Surrogate-model predictions

α-quartz SiO2 (P3221), Sr on Si's site next to a vacancy of Si; ML-HSE06 hybrid DFT (remark: shallow levels aren't counted); (+/2+) charge transition level above the VBM: 0.61 eV
monoclinic HfO2 (P21/c), B on Hf's site next to interstitial Na; estimated HSE06 hybrid DFT (remark: shallow levels aren't counted); (-/0) charge transition level above the VBM: 4.87 eV
4H-SiC (P63mc), Pd on Si's site next to Sn on C's site; surrogate HSE06 hybrid DFT (remark: shallow levels aren't counted); (0/+) charge transition level above the VBM: 0.86 eV
hexagonal boron nitride, (La_B–As_B) defect complex; surrogate HSE06 hybrid DFT (remark: shallow levels aren't counted); (2-/-) charge transition level above the VBM: 5.26 eV
α-aluminum(III) oxide (#167), (Li_i–Ta_Al) defect complex; ML-HSE06 hybrid DFT (remark: shallow levels aren't counted); (2-/-) charge transition level above the VBM: 7.61 eV
diamond cubic Si (Fd-3m), Ag on Si's site next to interstitial C; ML-HSE06 hybrid DFT (remark: shallow levels aren't counted); (-/0) charge transition level above the VBM: 0.63 eV
wurtzite gallium mononitride, (Li_i–C_i) defect complex; ML-estimated HSE06 hybrid DFT (remark: shallow levels aren't counted); (2+/3+) charge transition level above the VBM: 0.63 eV
argutite (germanium(IV) oxide), (S_O–Cd_Ge) defect complex; ML-predicted HSE06 hybrid DFT (remark: shallow levels aren't counted); (2-/-) charge transition level above the VBM: 2.02 eV